Estimates, from a fitted model

Columns: ML-estimated bandgap [electron-volts]; ML-estimated Debye temperature [K]
LaErS2.7O0.3 = 2.38 277
Sr3Y(PO4)3 = 7.25 467
Al4Si3 = 0.95 502
Y0.3In0.7S0.89 = 1.57 225
CaSi3Bi6Al9As2 = 0.50 238
CsPbBr0.1Cl2.9 = 2.97 147
KNaP2O6 = 7.21 399
Mg4.25Ba0.75Se4S = 3.31 294
Dy2HgTe4 = 0.74 148
In0.97Ga0.03N = 0.96 391
Mn2FeOsO6 = 1.08 440
SrTa2P2O11 = 4.05 420
LiFe0.99Co0.01O2 = 2.01 597
Sn0.2SeGe0.8 = 1.01 207
CaGa2S2Se2 = 3.22 260
ErGaO3 = 4.89 486
P0.7Sb1.3O3 = 3.85 271
Rb1.2K0.8CuCl2Br2 = 1.82 148
CuGa0.48O0.52S2 = 1.71 312
Rb2SnBr5.52I0.48 = 2.32 124
Ca3In2(PO4)4 = 4.79 479
Na1.1Rh0.96Ti0.9O4 = 1.72 462
K3Ta2SbS11 = 2.13 197
Eu2O1.75S5.25Ru2 = 0.81 286
ZrHg3Te7 = 0.72 146
Sn0.94Si0.06H4 = 6.39 175
NdSeO = 1.76 286
Li4.4Ga0.6TeO6 = 4.73 571
CaY2PtO5 = 2.85 402
SnO0.9S0.1 = 1.49 262
GaN0.92C0.08 = 3.09 618
Ba0.1Sr0.9Dy2O4 = 5.22 395